Surrogate-model predictions

ML-estimated HSE06 predicts that the Sn_Zr-Mo_Zr associate in m-O2Zr (remark: shallow levels aren't counted) has a (0/-2) thermodynamic transition level above the valence band edge of 4.18 eV.